# ML estimates for possibly hypothetical materials

compound	symmetry	functional	result
Ag$_3$VSe$_2$O$_2$	Cmm2, no. 35	ML-r2SCAN+rVV10	hole effective mass m$_p$* 0.79 m_e
HfNp$_2$Pb$_2$Cl$_{16}$	P1, no. 1	ML-r2SCAN+rVV10	hole effective mass m$_p$* 20.4 m_e
C10H16N6NiO6	P21/c	ML-r2SCAN+rVV10	hole effective mass m$_p$* 8.9 m_e
KCdF$_3$	P3m1, no. 156	ML-r2SCAN+U	hole effective mass m$_p$* 2.25 m_e
La$_2$Ti$_4$O$_{11}$	C2/c, no. 15	ML-DFT (r2SCAN)	hole effective mass m$_p$* 5.9 m_e
KSnICl$_2$	P2$_1$/m, no. 11	ML-r2SCAN+rVV10	hole effective mass m$_p$* 1.12 m_e
BiPo$_2$O$_5$F	P3$_1$21, no. 152	ML-DFT (r2SCAN)	hole effective mass m$_p$* 1.99 m_e
C21H13HgFO4	P-1	ML-r2SCAN+rVV10	hole effective mass m$_p$* 8.1 m_e
Na$_2$PbBr$_4$	Cmmm, no. 65	ML-r2SCAN+rVV10	hole effective mass m$_p$* 1.74 m_e
Ag$_8$Ga$_7$BO$_{16}$	C2/m, no. 12	ML-DFT (r2SCAN)	hole effective mass m$_p$* 1.99 m_e
LiCu(TeO$_4$)$_2$	R$\bar{3}$, no. 148	ML-DFT (r2SCAN)	hole effective mass m$_p$* 4.0 m_e
Cu$_2$MnGeS$_4$	Pmn2$_1$, no. 31	ML-DFT (r2SCAN)	hole effective mass m$_p$* 1.52 m_e
Mn$_2$TiSnO$_6$	R3, no. 146	ML-r2SCAN+U	hole effective mass m$_p$* 4.6 m_e
LuYInSbO$_7$	Imma, no. 74	ML-DFT (r2SCAN)	hole effective mass m$_p$* 1.49 m_e
Ca$_3$Ga$_2$N$_4$	Pnna, no. 52	ML-DFT (r2SCAN)	hole effective mass m$_p$* 1.64 m_e
CrGeO$_3$	P$\bar{3}$1m, no. 162	ML-r2SCAN+rVV10, without spin-orbit coupling, averaged at 300 K, over all directions	average hole effective mass 2.32 m_e
Na$_2$S$_3$	Cmc2$_1$, no. 36	ML-r2SCAN+rVV10	hole effective mass m$_p$* 2.40 m_e
GdHBrCl	P6$_3$mc, no. 186	ML-r2SCAN+rVV10	hole effective mass m$_p$* 2.12 m_e
Ca$_2$(HF)$_2$(AsF$_6$)(HF$_2$)$_2$F	P4$_3$22, no. 95	ML-DFT (r2SCAN)	hole effective mass m$_p$* 23.1 m_e
K$_7$PbBi$_2$As$_{15}$O$_{30}$	R32, no. 155	ML-DFT (r2SCAN)	hole effective mass m$_p$* 2.06 m_e
Y$_2$ZnO$_4$	C2/m, no. 12	ML-DFT (r2SCAN)	hole effective mass m$_p$* 2.40 m_e
CH$_7$F$_5$N$_4$Zr	Pnma, no. 62	ML-r2SCAN+rVV10	hole effective mass m$_p$* 5.9 m_e
NaLi$_4$GeBr$_7$	P2$_1$/c, no. 14	ML-DFT (r2SCAN)	hole effective mass m$_p$* 2.02 m_e
Cs3Ca2NpSe6	C2/m	ML-r2SCAN+rVV10	hole effective mass m$_p$* 6.1 m_e
Al3F11	C2/c	ML-DFT (r2SCAN)	hole effective mass m$_p$* 8.7 m_e
LiNH$_2$	Fddd, no. 70	ML-DFT (r2SCAN)	hole effective mass m$_p$* 2.18 m_e
PbHf6O13	P42/mmc	ML-DFT (r2SCAN)	hole effective mass m$_p$* 1.76 m_e
Nb$_6$H$_{16}$F$_2$P$_4$O$_2$	P1, no. 1	ML-r2SCAN+rVV10	hole effective mass m$_p$* 1.81 m_e
Na$_{10}$Ca$_5$Ta$_6$Sb$_4$O$_{35}$	I4/mmm, no. 139	ML-DFT (r2SCAN)	hole effective mass m$_p$* 3.10 m_e
NaOCN	P2$_1$/m, no. 11	ML-r2SCAN+rVV10	hole effective mass m$_p$* 4.0 m_e
BaBeH4	I41/amd	ML-DFT (r2SCAN)	hole effective mass m$_p$* 1.12 m_e
CaCu$_5$O$_6$	Pca2$_1$, no. 29	ML-r2SCAN+U	hole effective mass m$_p$* 2.19 m_e